CdSe/Al$_{0.5}$Ga$_{0.5}$Sb heterojunction, strained to In$_{0.125}$Al$_{0.875}$Sb (001) by ML-HSE06+SOC (remark: this method failed a lab check) -> VBO (CdSe − Al$_{0.5}$Ga$_{0.5}$Sb) -1.22 eV
AlAs/In$_{0.5}$Al$_{0.25}$Ga$_{0.25}$P heterojunction, strained to GaP (001) by ML-HSE06+SOC (remark: this method failed a lab check) -> VBO (AlAs − In$_{0.5}$Al$_{0.25}$Ga$_{0.25}$P) 0.09 eV